Output of a DFT surrogate for possibly hypothetical materials

[ML-r²SCAN] Mo in Im-3m, dilute Cu solute: solution enthalpy referenced to the pure solute element = 1.12 eV
[ML-r²SCAN] hexagonal Fe in P6_3/mmc, no. 194, Sn as a dilute alloying solute: solution enthalpy referenced to the pure solute element = 0.64 eV